Output of a DFT surrogate for possibly hypothetical materials.

Calculations on Cr6Co5Ni14Ir27 (P2) with ML-DFT-r2SCAN yield a visible transmittance T_vis at a film thickness of 10 nm of 11.7 %. Calculations on Y6AuGa2 (P-62m) with ML-DFT-r2SCAN yield a visible transmittance T_vis at a film thickness of 10 nm of 35.4 %. Calculations on Y3Zn4Cu2 (C2/m) with ML-DFT-r2SCAN yield a visible transmittance T_vis at a film thickness of 10 nm of 47.9 %. Calculations on Zr20Co6As21 (P-3m1) with ML-DFT-r2SCAN yield a visible transmittance T_vis at a film thickness of 10 nm of 27.2 %. With ML-DFT-r2SCAN, we obtain for TaRhAl (Pnma) a visible transmittance T_vis at a film thickness of 10 nm of 19.6 %. Calculations on InAu5Mn (P4/mmm) with ML-DFT-r2SCAN yield a visible transmittance T_vis at a film thickness of 10 nm of 32.5 %. With ML-r²SCAN+rVV10, we obtain for La14ZrSi14Bi9 (C222) a visible transmittance T_vis at a film thickness of 10 nm of 26.7 %. With ML-DFT-r2SCAN, we obtain for CaSrAu10 (Pmmm) a visible transmittance T_vis at a film thickness of 10 nm of 41.8 %. Calculations on LaPd2PtSi (I4mm) with ML-DFT-r2SCAN yield a visible transmittance T_vis at a film thickness of 10 nm of 28.9 %. With ML-DFT-r2SCAN, we obtain for Yb2Pd3Ga9 (C2/c) a visible transmittance T_vis at a film thickness of 10 nm of 13.5 %. With ML-DFT-r2SCAN, we obtain for Al8Ga2Co7B7 (P4/mmm) a visible transmittance T_vis at a film thickness of 10 nm of 29.1 %. Calculations on Y9Hf3Mg12Sb12As4 (C2/m) with ML-DFT-r2SCAN yield a visible transmittance T_vis at a film thickness of 10 nm of 35.7 %.